# A fitted model's guesses (not calculations)

ZnSSe (Se content 68.75%)/CdMgS (Cd content 50%) on a (110) GaAs substrate
functional: ML-HSE06+SOC
remark: this method failed a lab check
barrier height for electrons going from the first layer to the second layer: -0.10 eV

ZnS (zinc sulfide) in P63mc, no. 186, P substituting for S (P_S)
functional: an ML model of the study of a defect (r2SCAN, against HSE06's band edges)
remark: further charges may be stable
defect formation energy E_f (E_F at midgap, most favorable chemical potentials): 0.55 eV

BeN4Si2Zn in I-4, no. 82, Mn substituting for Zn (Mn_Zn)
functional: ML-DD-RSH-CAM
remark: further charges may be stable
trap level E_t − E_v (0/1-): 4.95 eV

Ho2Ru3Si5 in Ibam, no. 72
functional: ML-r²SCAN
Drude plasma frequency: 1.53 eV